| Compound | Space group | Theory | Largest phonon DOS gap [cm^-1] |
|---|---|---|---|
| trigonal MgO6TeTi | P-31c | ML-r²SCAN | 21 |
| tetragonal Rb2Se4SnZn | P-4 | ML-r²SCAN+rVV10 | 25 |